According to ML-HSE06, CaY3Ga12H21 (P21) has an estimated band gap of 1.18 eV.
At the ML-HSE06 level, Y3AuO6 (P-1) shows an ε_inf of 4.26.
According to ML-r²SCAN with hybrid band edges, the a-Ta0.6Sm0.4O2.1–GaN interface (remark: a learned potential made the glass; this method failed a lab check; 4f levels left out) has a CBO (insulator minus the semiconductor) of 1.59 eV.
At the ML-r²SCAN with HSE06 band edges level, the P self-interstitial (P_i) in cubic NaSrP (F-43m) (remark: further charges may be stable) shows a (+1/0) defect level above the top of the valence band of 0.84 eV.
At the ML-r²SCANh level, triclinic Ca5V3O13 (P-1) (remark: without LO-TO splitting) shows a top zone-centre optical mode of 968 1/cm.
At the ML-r²SCAN with HSE06 band edges level, a Pd2B contact on O-terminated diamond(001) (remark: this method failed a lab check) shows an n-type Schottky barrier of 2.85 eV.
According to ML-r²SCAN+D3, amorphous P32Si3Se65 (remark: a learned potential made the glass) has an energy of formation (E_form) of -0.09 eV atom⁻¹.
According to ML-r²SCAN+rVV10, orthorhombic Cs2InAsTe(010) (Ima2) has an IP of 2.88 eV.
At the ML-r2SCAN level, monoclinic SrNbTe3(001) (P21/m) shows a surface formation energy of 0.24 J/m2.
At the ML-r²SCAN and r²SCAN+rVV10 level, rhombohedral Ca6N2Se3 (R-3c) shows an ε_inf of 5.37.
At the ML-r2SCAN level, amorphous SiO2/HfO2 with a mixed-oxide dipole layer (50% In, 50% Yb) (remark: a learned potential made the glass; this method failed a lab check; the HfO2 is largely crystalline) shows a ΔVth of -0.173 V.
At the ML-r²SCAN+rVV10 level, SrF2(111) with a Zn(0001) overlayer (remark: this method failed a lab check) shows a W_sep of 0.36 J/m2.
According to ML-r2SCAN, orthorhombic YNbCo2N2 (Pmn21) has a K0 of 193 GPa.
At the ML-r²SCAN+rVV10 level, tetragonal TlAg2GaTe4(110) (I-4) shows a surface formation energy of 0.41 J/m2.
According to ML-r2SCAN, a-La65Pb18Si17 (remark: a learned potential made the glass) has a formation energy relative to the pure elements of -0.45 eV atom⁻¹.
At the ML-r²SCAN with HSE06's shift level, non-crystalline 81Al2O3·19Y2O3 (remark: a learned potential made the glass; this method failed a lab check) shows an estimated Tauc-plot optical bandgap of 5.81 eV.